Crystal & Space group & Case & Theory & Remark & Result \\
\hline
NiGeO2 & C2/m, monoclinic & - & ML-r2SCAN+U & - & static dielectric constant 14 \\
amorphous magnesium silicon tantalum oxynitride (Si/(Mg+Si+Ta) = 0.42, Ta/(Mg+Si+Ta) = 0.06, N/(N+O) = 0.35) & - & - & ML-r2SCAN meta-GGA & a learned potential made the glass & formation energy -2.2 eV/atom \\
Pr4GeO8 & Pnma, orthorhombic & - & ML-r2SCAN meta-GGA & - & hole mass 2.9 m_e \\
Ti2AlAgO6 & Immm, orthorhombic & - & ML-r2SCAN meta-GGA & - & static dielectric constant 21 \\
amorphous Sb10Ga7S83 & - & - & ML-r2SCAN+D3 & a learned potential made the glass & predicted gap without tail states 1.6 eV \\
BeS & F-43m & Al on Be's site & ML-r2SCAN with HSE06 band edges & further charges may be stable & transition level above valence band (0/-1) 4.1 eV \\
V3Ta & Fm-3m & - & ML-r2SCAN meta-GGA & - & predicted band gap 0.0 eV \\
amorphous lanthanum silicon titanium oxynitride (Si/(La+Si+Ti) = 0.39, Ti/(La+Si+Ti) = 0.08, N/(N+O) = 0.36) & - & - & ML-HSE06 hybrid DFT & a learned potential made the glass & predicted gap with tail states 3.7 eV \\
Na3Y2B3O9 & Amm2, orthorhombic & - & ML-r2SCAN meta-GGA & without LO-TO splitting & highest zone-center phonon 1385 cm⁻¹ \\
(11-23)-oriented Sn15Mg3Rb2Te19 surface & R3c, rhombohedral & - & ML-r2SCAN+rVV10 & - & ionization energy 4.5 eV \\
amorphous hafnium magnesium silicon oxynitride (Mg/(Hf+Mg+Si) = 0.25, Si/(Hf+Mg+Si) = 0.06, N/(N+O) = 0.16) & - & - & ML-r2SCAN+rVV10 & a learned potential made the glass & formation energy -3.2 eV/atom \\
film of amorphous Al0.7Si0.3O0.37N0.86 on InP & - & - & ML-r2SCAN with hybrid band edges & a learned potential made the glass; this method failed a lab check & electron barrier 2.4 eV \\
Ce7Y2Pt2Ta2O24 & Immm & - & ML-r2SCAN+U & - & formation energy -3.3 eV per atom \\
LaAlB2O6 & P-1, triclinic & - & ML-r2SCAN, quasi-harmonic to first order & - & mean linear thermal expansion at 300 K by r2SCAN 6 10⁻⁶/K \\
ZnAlF5·2H2O & Imma, orthorhombic & - & ML-r2SCAN meta-GGA & - & hole mass 5 m_e \\
Te & Fm-3m, cubic & dilute Co solute & ML-r2SCAN meta-GGA & - & heat of solution from its element 0.0 eV \\